{"compound": "In0.9375Al0.0625As/ZnTe on GaSb(001)", "method": "ML-HSE06 with spin–orbit coupling", "remark": "this method failed a lab check", "conduction band lineup (second layer measured from the first layer) [eV]": 1.47}